Approximate values: calculated results with some random noise added.

Next is cubic Bi$_4$Si$_3$O$_{12}$(110) on cubic Y$_2$O$_3$(110), where approximate r2SCAN+rVV10 with HSE06 band edges puts the conduction-band offset (Bi$_4$Si$_3$O$_{12}$ minus Y$_2$O$_3$) at -0.80 eV.
If approximate r2SCAN is used for Zr replacing Al neighboring Si replacing Al in corundum (Al$_2$O$_3$), the resulting relative energy of the most stable configuration found at 3.85 Å separation (q = +2, closest pair set to zero) is 0.20 eV.
The entry for the 2D heterostructure WSi$_2$N$_4$/Bi$_2$Se$_3$ (remark: this method failed a lab check: barrier for holes) records the approximate r2SCAN+rVV10 with HSE06 band edges valence-band offset (Bi$_2$Se$_3$ minus WSi$_2$N$_4$) as about -0.34 eV.
For sulfur substituted for arsenic at the interface of In$_{0.25}$Ga$_{0.75}$As grown on GaAs(001) (incorporated dose: 1.56x10^14 at/cm2), the partitioning energy (bulk In$_{0.25}$Ga$_{0.75}$As minus bulk GaAs) at the approximate HSE06 level of theory is about -0.18 eV.
Next is an Al vacancy neighboring Y replacing Al in alpha-Al$_2$O$_3$ (#167) (remark: Y_Al–v_Al can rearrange into a lower defect; v_Al can rearrange into a lower defect), where approximate PBE0 puts the binding energy E$_b$ for Y$_{\mathrm{Al}}^{0}$ + V$_{\mathrm{Al}}^{3-}$ -> (Y$_{\mathrm{Al}}$-V$_{\mathrm{Al}}$)$^{3-}$ (positive = bound) at about 1.0 eV.
For reference, the approximate HSE06 with spin–orbit coupling conduction-band offset (Hg$_{0.625}$Zn$_{0.375}$S minus Hg$_{0.125}$Zn$_{0.875}$Se) for the Hg$_x$Zn$_{1-x}$Se (x = 0.125)–Hg$_x$Zn$_{1-x}$S (x = 0.625) heterointerface on GaAs(001) is -0.79 eV.
Turning to the Al–vacancy pair moving on the Si sublattice in 4H-SiC (#186, -1 charge state, unpaired electrons: 2), the approximate r2SCAN 3D migration energy E$_m$ (upper bound) amounts to about 5.0 eV.
If you need the solute energy difference (germanium interior minus silicon interior) for interstitial lithium at the interface of germanium grown on (110)-oriented silicon (incorporated dose: 1.59x10^14 at/cm2), approximate r2SCAN gives about -0.07 eV.
